Machine-learning estimates, not calculations

1. m-HfO2, nearest-neighbor pair of N substituting for O and Lu on the Hf site: ML-predicted HSE06 fixed-charge binding energy for Lu_Hf(-1) + N_O(+2) → Lu_Hf–N_O(+1) 0.68 eV
2. α-Al2O3, complex of substitutional Be on the Al site and a single Hf atom replacing Al at nearest-neighbour separation: ML-HSE06 (remark: shallow levels aren't counted) position of the -1/-2 level above the VBM 7.75 eV